Estimates for ideal, clean interfaces

Hf₃Si₂(111) (P4/mbm) on a CsAgO(101) (I4/m) substrate was studied in surrogate r²SCAN+rVV10 (remark: this method failed a lab check: work of separation), where its separation work equals 1.81 J/m^2. V₂AlC(0001) (P6₃/mmc) on a Rb₂Se(111) (Fm3̄m) substrate was studied in surrogate r²SCAN+rVV10 (remark: this method failed a lab check: work of separation), where its separation work equals 0.53 J/m^2. ScAs(100) (Fm3̄m) on a ZrSiSe(001) (P4/nmm) substrate was studied in surrogate r²SCAN+rVV10, where its separation work equals 0.37 J/m^2. Nb₅B₆(010) (Cmmm) on a K₂S₃(010) (Cmc2₁) substrate was studied in surrogate r²SCAN+rVV10 (remark: this method failed a lab check: work of separation), where its separation work equals 3.01 J/m^2. Within surrogate r²SCAN+rVV10, P4mm PbTiO3(100) on P21/c Ca3WO6(001) is found to have a separation work of 2.94 J/m^2. AuSn(101̄0) (P6₃/mmc) on a V₅Si₃(110) (I4/mcm) substrate was studied in surrogate r²SCAN+rVV10, where its separation work equals 2.7 J/m^2. Cu₃Au(111) bonded to MoB(110) (α-MoB structure) was studied in surrogate r²SCAN+rVV10 (remark: this method has passed no lab check, and failed one on pairs that react), where its ideal work of separation (W_sep) equals 3.04 J/m^2. Within surrogate r²SCAN+rVV10, Te₄O₉(0001) (R3̄) on a Ca₄As₂O(101) (I4/mmm) substrate is found to have a separation work of 0.98 J/m^2. Within surrogate r²SCAN+rVV10, Ag₃Sn(100) (Pmmn) on a FeNi(100) (P4/mmm) substrate is found to have a separation work of 2.86 J/m^2. P63/mcm Ti5Si3(10-11) on Fd-3m LaPt2(110) was studied in surrogate r²SCAN+rVV10, where its separation work equals 3.65 J/m^2. Within surrogate r²SCAN+rVV10, LaRhO₃(100) (Pnma) on a ScAlN₂(110) (Pmc2₁) [wurtzite (10-10)] substrate is found to have a separation work of 1.9 J/m^2. Cmc21 MoP2(010) on Fm-3m GeTe(110) was studied in surrogate r²SCAN+rVV10 (remark: this method failed a lab check: work of separation), where its separation work equals 0.57 J/m^2. Within surrogate r²SCAN+rVV10, Yb(100) (Fm3̄m) on a TaTe₂(201̄) (C2/m) substrate is found to have a separation work of 1.63 J/m^2. Within surrogate r²SCAN+rVV10, RuAl(110) bonded to Si₃N₄(0001) (α-silicon nitride structure) (remark: this method failed its lab check) is found to have an ideal work of separation (W_sep) of 2.21 J/m^2. Within surrogate r²SCAN+rVV10, Sb(0001) (R3̄m) on a LaCuO₃(011̄2) (R3̄c) substrate is found to have a separation work of 1.79 J/m^2. Within surrogate r²SCAN+rVV10, LiGa(111) (Fd3̄m) on a Ti₃InN(111) (Pm3̄m) substrate is found to have a separation work of 1.92 J/m^2. Within surrogate r²SCAN+rVV10, Sb₂S₃(101) (Pnma) on a SiS₂(010) (Ibam) substrate is found to have a separation work of 0.15 J/m^2. Within surrogate r²SCAN+rVV10, P63/m Ti3Se4(10-10) on Fm-3m Ag(111) is found to have a separation work of 1.15 J/m^2. Within surrogate r²SCAN+rVV10, Zr(0001) (P6₃/mmc) on an AlPO₄(0001) (P3₁21) substrate (remark: this method failed a lab check: work of separation) is found to have a separation work of 2.26 J/m^2. ZrB₂(101̄1) (P6/mmm) on a CoSi(110) (P2₁3) substrate was studied in surrogate r²SCAN+rVV10, where its separation work equals 3.14 J/m^2. NiB(110) (Cmcm) on a SrPd₂(100) (Fd3̄m) substrate was studied in surrogate r²SCAN+rVV10, where its separation work equals 2.79 J/m^2. Within surrogate r²SCAN+rVV10, Bi(0001) (R3̄m) on an AgScSe₂(0001) (P3̄m1) substrate (remark: this method failed a lab check: work of separation) is found to have a separation work of 0.73 J/m^2. SnS(100) (Pnma) on a RbTbS₂(101̄4) (R3̄m) substrate was studied in surrogate r²SCAN+rVV10, where its separation work equals 0.5 J/m^2. P42/mnm RuO2(100) on P21 Te2O5(100) was studied in surrogate r²SCAN+rVV10 (remark: this method failed a lab check: work of separation), where its separation work equals 1.84 J/m^2. Li(110) bonded to Zr-ended SrZrO₃(101) (orthorhombic perovskite structure) was studied in surrogate r²SCAN+rVV10 (remark: this method failed a lab check: a work of adhesion's change between two substrates), where its ideal work of separation (W_sep) equals 1.13 J/m^2. V₃Sb(111) (Pm3̄n) on a Na₂S(111) (Fm3̄m) substrate was studied in surrogate r²SCAN+rVV10 (remark: this method failed a lab check: work of separation), where its separation work equals 0.88 J/m^2. Within surrogate r²SCAN+rVV10, Im-3m Fe(110) on Fddd RuGa2(001) (remark: this method failed a lab check: work of separation) is found to have a separation work of 4.17 J/m^2. MoO₂(101̄) (P2₁/c) on a WN(0001) (P6̄m2) substrate was studied in surrogate r²SCAN+rVV10, where its separation work equals 4.2 J/m^2. Na₃Sb(101̄0) (P6₃/mmc) on an YAlO₃(110) (Pnma) substrate was studied in surrogate r²SCAN+rVV10, where its separation work equals 1.06 J/m^2. Within surrogate r²SCAN+rVV10, GaO₂H(100) (Pnma) on a SnTe(111) (Fm3̄m) substrate is found to have a separation work of 0.23 J/m^2. Within surrogate r²SCAN+rVV10, In(001) (I4/mmm) on a Ti₅Si₄(001) (P4₁2₁2) substrate is found to have a separation work of 2.22 J/m^2. Ag(110) (Fm3̄m) on a NbSe₃(001) (P2₁/m) substrate was studied in surrogate r²SCAN+rVV10, where its separation work equals 1.09 J/m^2.